A fitted model's guesses (not calculations)

ML-r²SCAN+U predicts that neutral Va_O in Mg4NiO6H2 in No. 164 (O-rich) has a formation energy E_f of 4.83 eV.
ML-r²SCAN+rVV10 predicts that neutral Va_As in ordered Cs0.5K0.5CaAs in No. 18 (As-rich) has a formation energy E_f of 3.93 eV.
ML-r²SCAN gives neutral Va_Sr in PtSrBaO4 in No. 107 (Sr-rich) a formation energy E_f of 7.53 eV.
ML-r²SCAN gives neutral Va_Mg in Zn5MgAs in No. 123 (Mg-rich) a formation energy E_f of 0.38 eV.